Predictions of a model fitted to DFT for materials that may not exist (not simulated directly)

Crystal & Space group & System & Method & Remark & Result \\
\hline
Li4RaP2 & R-3m & Sm on Ra's site & ML-r²SCAN with HSE06 band edges & further charges may be stable; 4f levels left out & trap level Et − Ev (+/0) 1.4 eV \\
LaPd4As3 & P4/mmm & - & ML-DFT-r2SCAN & - & estimated energy band gap 0.0 eV \\
C13H16N2O2 & Cc & - & ML-DFT-HSE06 & - & high-frequency relative permittivity 2.7 \\
Si₀.₇₉Al₀.₂₁O₁.₃₈N₀.₃₄ glass & - & - & ML-DFT-r2SCAN & a learned potential made the glass & static dielectric constant 5.4 \\
Ga₀.₆₈₇₅In₀.₃₁₂₅As/Ga₀.₉₃₇₅In₀.₀₆₂₅As heterojunction on GaAs(001) & - & - & ML-HSE06 with spin–orbit coupling & this method failed a lab check & ΔEv (In₀.₃₁₂₅Ga₀.₆₈₇₅As relative to In₀.₀₆₂₅Ga₀.₉₃₇₅As) 0.1 eV \\
cubic Sn₂IF₃ & P2₁3 & - & ML-DFT-HSE06 & - & high-frequency relative permittivity 4.3 \\
monoclinic FeSi₆Te₉Mo₃Se₄ & P2₁ & - & ML-r²SCAN and PBEsol+U & - & static k value 14 \\
a-SiO₂/a-HfO₂ (oxide layer: 75% Ce + 25% Pm) & - & - & ML-DFT-r2SCAN & a learned potential made the glass; this method failed a lab check; the HfO2 is largely crystalline & Vth shift -0.49 V \\
C-type Tm₂O₃ & - & neutral vacancy on the Tm sublattice, under thulium-rich conditions & ML-DFT-r2SCAN & - & defect formation energy 14.5 eV \\
Cmce CoGe2(110) on I-42d AgGaTe2(101) & - & - & ML-r²SCAN+rVV10 & this method failed a lab check & separation work 1.3 J/m^2 \\
trigonal Si₂S₃(101̄0) & P3̄ & - & ML-DFT-r2SCAN & - & valence band maximum below the vacuum level 6.2 eV \\
monoclinic Hg₂Ge₅Te₆S₁₂ & P2₁ & - & ML-r²SCAN and r²SCAN+rVV10 & - & static k value 12 \\
tetragonal Ba₃Hf₂Se₇ & I4/mmm & - & ML-DFT-HSE06 & - & high-frequency relative permittivity 7.4 \\
hexagonal Rb₆MgS₄ & P6₃mc & - & ML-r²SCAN and r²SCAN+rVV10 & - & high-frequency relative permittivity 3.3 \\
Li2Ca4NbAl2Si6 & P21/m & - & ML-DFT-r2SCAN & - & intrinsic resistivity at 300 K 70 uOhm cm \\
Zn(N3)2 & P21/c & O on N's site & an ML model of the study of a defect (r²SCAN+rVV10, against HSE06's band edges) & further charges may be stable & defect formation energy at mid-gap under the most favorable growth conditions 1.8 eV \\
β-Ga₁.₇₅In₀.₂₅O₃/β-AlGa₀.₅In₀.₅O₃ heterojunction on β-Al₀.₅Ga₁.₅O₃(010) & - & - & an ML model of a dielectric-dependent hybrid with spin–orbit coupling & this method failed a lab check & ΔEc (β-AlIn₀.₅Ga₀.₅O₃ relative to β-In₀.₂₅Ga₁.₇₅O₃) 0.2 eV \\
Sb & R-3m & dilute Y solute & ML-r²SCAN+rVV10 & - & enthalpy of dissolution of the solute from its elemental form -1.1 eV \\
TiV4Mo & F-43m & - & ML-DFT-r2SCAN & - & bulk modulus B 189 GPa \\
crystalline Lu₃Ag–HfSiO₄ interface & - & - & ML-DFT-r2SCAN & a learned potential made the glass & ideal work of separation with unrelaxed surfaces 3.5 J/m^2 \\
P42/nmc ZrO2(001) on Pmc21 AlInN2(010) [wurtzite (10-10)] & - & - & ML-r²SCAN+rVV10 & this method failed a lab check & separation work 1.5 J/m^2 \\
tetragonal Nb₄C₃(110) & I4/mmm & - & ML-DFT-PBEsol & - & work function Φ 3.8 eV \\
InCrLaO6 & P42nm & - & ML-r²SCAN+U and HSE06 & - & static k value 39 \\
bilayer TaCoTe₄ & - & - & ML-r²SCAN+rVV10 & this method failed a lab check & interfacial work of separation 0.36 J/m^2 \\